- Rb3Au3Si2 (R-3m), (01-15) surface, from the bulk band edges: ML-HSE06 hybrid DFT VBM depth below vacuum 3.19 eV
- Lu₂SeS₂ (#148), (011̄2) surface, from the bulk band edges: ML-HSE06 hybrid DFT VBM depth below vacuum 6.21 eV